film of LaOCl(001) [P4/nmm] on LiPb(10-11) [R-3m] by ML-r2SCAN+rVV10 (remark: this method failed a lab check) => work of separation 0.46 J/m²